Estimates, from a fitted model

# ML-estimated thermal conductivity [W m⁻¹ K⁻¹]; ML-estimated melting temperature T_m [K]
Al₀.₂₂In₀.₇₈As (F-43m): 7.2 1252
ZrK₂FeS₄: 1.49 1343
Cr₄GeTe₃ (Cmmm): 3.43 1206
Ba₀.₆₄Ca₀.₃₆SnO₃: 3.43 2043
CsCd₄P₃: 1.45 1102
Dy₆CoAs₂: 1.73 1612
Pr₁.₁₂Ir₀.₉₈Sb₀.₆₇₅In₀.₂₂₅: 4.44 1807
Mg₅Al₂Sb₆: 2.80 1016
P₂SeO₇: 3.11 700
RbZnBi: 1.87 894
Ba₆Cr₂₅S₂₇: 1.53 1581
SrSiSe3HgS: 0.52 1151
SrCu₂GeTe₄: 1.07 1045
CaBa₂Sb₂ (P-3m1): 1.23 1495
MoO₁.₇₂Se₀.₂₈: 10.2 1666
RbCaZn₃Sb₃: 1.18 1107
Rb₂AgBr₃: 0.53 724
CsFe2Se2: 1.11 1262
Ru₀.₉₉Ir₀.₀₁O₂: 33.2 1750
KSe: 1.10 876
Gd₀.₆La₁.₄O₃ (P-3m1): 2.24 2446
Os₀.₉Ru₀.₁Se₂: 7.4 1798
MgMo₆Se₁₀S₃: 7.4 1426
Er₁.₉₆Sm₀.₀₄Yb₂Tm₂Si₆O₂₁: 3.97 2159
K₆Na₃LaSb₄: 0.73 1014
Ba3GaSb3: 0.86 1342
MgGeS₃BiF: 0.93 1067
bromine monofluoride: 1.32 250
CuNiS2: 7.4 1116
K3LiO2 (Ibam): 2.20 1009
Ca0.53Sr0.47F2: 4.36 1547
V4SiTe4: 1.78 1447